Estimates, from a fitted model

Columns: ML-estimated Poisson's ratio; ML-estimated Debye temperature Θ_D [K]
TiZrF: 0.28, 431
GeC2Ni3: 0.31, 449
GaHo2N3: 0.28, 414
Mo7VNd: 0.34, 318
Ti4Nb0.9Zr0.1C4N [Fm-3m, cubic]: 0.19, 841
ZrRb2O3: 0.31, 277
In3Hf2Sr3N2: 0.21, 274
Al2CaGd2O7: 0.25, 587
Y3Mg2TaTeO11: 0.27, 459
BaGeN2: 0.32, 344
Cu2Ge0.91Al0.09S3: 0.30, 326
NbHf4C4N: 0.19, 547
Zr0.3Ti0.7N0.91: 0.24, 738
TiGa2: 0.23, 434
Sc2Te3O12: 0.26, 489
HgBr0.7Cl0.3: 0.32, 109